Estimated by a model fitted to DFT

ML-r²SCAN+rVV10 predicts that Ge (100) on top of Sr2Ta2O7 (010) has a work of separation (WoS) of 0.5 J/m².
ML-r²SCAN+rVV10 predicts that As (0001) on top of Ca2PI (0001) (remark: this method failed a lab check: work of separation) has a work of separation (WoS) of 0.18 J/m².
ML-r²SCAN+rVV10 predicts that BaAgP (0001) on top of TlBiTe2 (0001) has a work of separation (WoS) of 1.18 J/m².
ML-r²SCAN+rVV10 gives Hf3Al3C5 (0001) on top of BAs (111)B (remark: this method failed a lab check: work of separation) a work of separation (WoS) of 3.04 J/m².
ML-r²SCAN+rVV10 predicts that Pm-3m BaNbO3(100) on F-43m AlSb(100) (remark: this method failed a lab check: work of separation) has a work of separation (WoS) of 1.51 J/m².
ML-r²SCAN+rVV10 gives PtGe (001) on top of Rh2P (100) a work of separation (WoS) of 3.99 J/m².
ML-r²SCAN+rVV10 gives Rb2S (111) on top of Sr2TiO4 (001) a work of separation (WoS) of 0.27 J/m².
ML-r²SCAN+rVV10 predicts that InGaAs2 (100) [zincblende (110)] on top of InN (11-20) has a work of separation (WoS) of 1.1 J/m².